Estimated by a model fitted to DFT

cubic Sc3InN(110)/NaCl-type NdSb(100) was studied in estimated r2SCAN+rVV10, where its ideal work of separation (W_sep) equals 1.34 J/m².
Within estimated r2SCAN+rVV10, orthorhombic ZrGe2(010)/orthorhombic PtGe2(010) is found to have an ideal work of separation (W_sep) of 2.37 J/m².
orthorhombic Cu2SnTe3(010)/monoclinic Ta6S(100) was studied in estimated r2SCAN+rVV10, where its ideal work of separation (W_sep) equals 2.12 J/m².
rock-salt ThGe(100)/orthorhombic PdP2O6(010) was studied in estimated r2SCAN+rVV10 (remark: this method failed a lab check: work of separation), where its ideal work of separation (W_sep) equals 1.4 J/m².
grossite CaAl4O7(100)/trigonal La2O3(0001) was studied in estimated r2SCAN+rVV10, where its ideal work of separation (W_sep) equals 1.35 J/m².
face-centered cubic Ag(110)/orthorhombic ZrPtGe(001) was studied in estimated r2SCAN+rVV10, where its ideal work of separation (W_sep) equals 2.34 J/m².
Rh(111) deposited on MoC(10−11) (tungsten carbide type) was studied in estimated r2SCAN+rVV10 (remark: this method has passed no lab check, and failed one on pairs that react), where its separation work equals 4.59 J/m².
Within estimated r2SCAN+rVV10, tetragonal CuAl2(110)/cubic InAs(111)A (remark: this method failed a lab check: work of separation) is found to have an ideal work of separation (W_sep) of 1.55 J/m².
R-3c LaCuO3(11-20) on Pnma YScO3(100) was studied in estimated r2SCAN+rVV10 (remark: this method failed a lab check: work of separation), where its ideal work of separation (W_sep) equals 2.66 J/m².
Within estimated r2SCAN+rVV10, cubic HfB12(111)/rhombohedral Bi(0001) is found to have an ideal work of separation (W_sep) of 0.94 J/m².
Ga(010) deposited on ZrC(110) (rock salt type) was studied in estimated r2SCAN+rVV10 (remark: this method has passed no lab check, and failed one on pairs that react), where its separation work equals 3.39 J/m².
tetragonal SnO2(100)/tetragonal Ba2ZrO4(001) was studied in estimated r2SCAN+rVV10, where its ideal work of separation (W_sep) equals 0.73 J/m².
cubic K2SiF6(110)/orthorhombic Na2PtO2(010) was studied in estimated r2SCAN+rVV10, where its ideal work of separation (W_sep) equals 0.47 J/m².
Within estimated r2SCAN+rVV10, rhombohedral PdCoO2(0001)/C49 ZrSi2(021) is found to have an ideal work of separation (W_sep) of 5.02 J/m².
Within estimated r2SCAN+rVV10, cubic CuCl(111)A/cubic GaP(111)A is found to have an ideal work of separation (W_sep) of 1.05 J/m².
Within estimated r2SCAN+rVV10, TiN(001) deposited on CaWO4(112) (scheelite type) (remark: this method failed a lab check: a work of adhesion's change between two substrates) is found to have a separation work of 0.75 J/m².
Within estimated r2SCAN+rVV10, hexagonal TiB2(0001)/loellingite FeAs2(001) (remark: this method failed a lab check: work of separation) is found to have an ideal work of separation (W_sep) of 4.7 J/m².
orthorhombic Ti6Ge5(110)/antifluorite Be2C(111) was studied in estimated r2SCAN+rVV10 (remark: this method failed a lab check: work of separation), where its ideal work of separation (W_sep) equals 1.36 J/m².
Within estimated r2SCAN+rVV10, trigonal HfTe2(0001)/orthorhombic Pt2Ge3(100) is found to have an ideal work of separation (W_sep) of 0.95 J/m².
cubic NbO(100)/cubic GeTe(100) was studied in estimated r2SCAN+rVV10 (remark: this method failed a lab check: work of separation), where its ideal work of separation (W_sep) equals 2.41 J/m².
Within estimated r2SCAN+rVV10, Fm-3m LaS(100) on I4/mcm Ta2B(001) is found to have an ideal work of separation (W_sep) of 2.06 J/m².
Within estimated r2SCAN+rVV10, tetragonal TaO2(100)/tetragonal Sr4As2O(101) (remark: this method failed a lab check: work of separation) is found to have an ideal work of separation (W_sep) of 1.04 J/m².
Within estimated r2SCAN+rVV10, delafossite PtCoO2(01-12)/orthorhombic Cu2SnTe3(010) is found to have an ideal work of separation (W_sep) of 1.22 J/m².
cubic Fe(100)/cubic RuTe2(100) was studied in estimated r2SCAN+rVV10 (remark: this method failed a lab check: work of separation), where its ideal work of separation (W_sep) equals 1.98 J/m².
orthorhombic Ag3Sn(021)/orthorhombic Hf3AlN(010) was studied in estimated r2SCAN+rVV10, where its ideal work of separation (W_sep) equals 3.21 J/m².
Within estimated r2SCAN+rVV10, R-3m PdCoO2(0001) on P63/mcm Nb5N6(0001) is found to have an ideal work of separation (W_sep) of 4.13 J/m².
Within estimated r2SCAN+rVV10, tetragonal Y2BiO2(101)/rhombohedral Bi(0001) is found to have an ideal work of separation (W_sep) of 0.51 J/m².
Within estimated r2SCAN+rVV10, orthorhombic AuSn4(010)/D8m V5Si3(110) is found to have an ideal work of separation (W_sep) of 2.55 J/m².
Within estimated r2SCAN+rVV10, P63/mmc Ru(0001) on P63/m Ca5P3O12F(10-11) (remark: this method failed a lab check: work of separation) is found to have an ideal work of separation (W_sep) of 0.82 J/m².
Within estimated r2SCAN+rVV10, body-centered cubic Nb(110)/cubic CsAu(110) (remark: this method failed a lab check: work of separation) is found to have an ideal work of separation (W_sep) of 1.46 J/m².
Within estimated r2SCAN+rVV10, antiperovskite Ti3AlC(100)/tetragonal Sr2ZnN2(001) (remark: this method failed a lab check: work of separation) is found to have an ideal work of separation (W_sep) of 1.8 J/m².
tetragonal ZrSiSe(001)/sulvanite-type Cu3VSe4(100) was studied in estimated r2SCAN+rVV10 (remark: this method failed a lab check: work of separation), where its ideal work of separation (W_sep) equals 0.52 J/m².